Output of a DFT surrogate for real and hypothetical materials (not simulated directly):

Hf2ZrAlC (Cm) / ML-r2SCAN / mean imaginary part of the interband dielectric function from 800 to 2500 nm 19.5
Sr2Y3Rh4 (C2/m) / ML-r2SCAN / mean imaginary part of the interband dielectric function from 800 to 2500 nm 31.6
Y3MgRhIr2Sn2 (Amm2) / ML-r2SCAN / mean imaginary part of the interband dielectric function from 800 to 2500 nm 37.2
La6Al5In (Immm) / ML-r2SCAN / mean imaginary part of the interband dielectric function from 800 to 2500 nm 32.3
HfFe6Ir5Rh6 (Pm-3m) / ML-r2SCAN / mean imaginary part of the interband dielectric function from 800 to 2500 nm 63.2
SrAu2Cu3 (C2/m) / ML-r2SCAN / mean imaginary part of the interband dielectric function from 800 to 2500 nm 41.1
Sr2MgPd3Al4 (P-4m2) / ML-r2SCAN / mean imaginary part of the interband dielectric function from 800 to 2500 nm 37.6
Mn2Sb (I4/mmm) / ML-r2SCAN / mean imaginary part of the interband dielectric function from 800 to 2500 nm 22.3
Cs6Sc9Rh3Au14 (Cmmm) / ML-r2SCAN / mean imaginary part of the interband dielectric function from 800 to 2500 nm 25.2
Sr2PdPt3Cu4 (P-4m2) / ML-r2SCAN / mean imaginary part of the interband dielectric function from 800 to 2500 nm 31.1
SrRhIrSn2 (I-4m2) / ML-r2SCAN / mean imaginary part of the interband dielectric function from 800 to 2500 nm 23.1
YTiCu (P4/nmm) / ML-r2SCAN / mean imaginary part of the interband dielectric function from 800 to 2500 nm 31.5
Ni2Ir3Cu (P4/mmm) / ML-r2SCAN / mean imaginary part of the interband dielectric function from 800 to 2500 nm 81.6
La2Sn3 (P-1) / ML-r2SCAN / mean imaginary part of the interband dielectric function from 800 to 2500 nm 35.5
TiAgZn6 (P4/mmm) / ML-r2SCAN / mean imaginary part of the interband dielectric function from 800 to 2500 nm 35.1
Co2InGe (I4/mmm) / ML-r2SCAN / mean imaginary part of the interband dielectric function from 800 to 2500 nm 18.0
Hg2In2AuF (Pmc21) / ML-r²SCAN+rVV10 / mean imaginary part of the interband dielectric function from 800 to 2500 nm 34.7
Ti14Fe8Pt3W49 (R-3) / ML-r2SCAN / mean imaginary part of the interband dielectric function from 800 to 2500 nm 59.1
HoCoSn (P-62m) / ML-r2SCAN / mean imaginary part of the interband dielectric function from 800 to 2500 nm 22.1
Ca2NiSi3 (Pmmn) / ML-r2SCAN / mean imaginary part of the interband dielectric function from 800 to 2500 nm 17.0
Ti5Ni7Sb8Se17 (R-3m) / ML-r2SCAN / mean imaginary part of the interband dielectric function from 800 to 2500 nm 22.2
YAlB4 (Cmmm) / ML-r2SCAN / mean imaginary part of the interband dielectric function from 800 to 2500 nm 23.7
Mn6Bi2Pd5Rh3 (P-3m1) / ML-r2SCAN / mean imaginary part of the interband dielectric function from 800 to 2500 nm 36.2
La2Th3Ge5 (R-3m) / ML-r2SCAN / mean imaginary part of the interband dielectric function from 800 to 2500 nm 25.8
Sr3Fe4Sn2Bi2 (Pmmm) / ML-r2SCAN / mean imaginary part of the interband dielectric function from 800 to 2500 nm 18.7
SrMgMnAl3 (Imm2) / ML-r2SCAN / mean imaginary part of the interband dielectric function from 800 to 2500 nm 30.5
Zr6PTe3Se2 (C2/m) / ML-r2SCAN / mean imaginary part of the interband dielectric function from 800 to 2500 nm 26.0
CaRhPtSn2 (P4/nmm) / ML-r2SCAN / mean imaginary part of the interband dielectric function from 800 to 2500 nm 39.8
ZrIrPdPtSe8 (C2/m) / ML-r²SCAN+rVV10 / mean imaginary part of the interband dielectric function from 800 to 2500 nm 15.7
Zr2CuSi (P42/nmc) / ML-r2SCAN / mean imaginary part of the interband dielectric function from 800 to 2500 nm 36.9
Y3Pd2Ag9 (Immm) / ML-r2SCAN / mean imaginary part of the interband dielectric function from 800 to 2500 nm 42.6
TiCrRh6 (P4/mmm) / ML-r2SCAN / mean imaginary part of the interband dielectric function from 800 to 2500 nm 70.6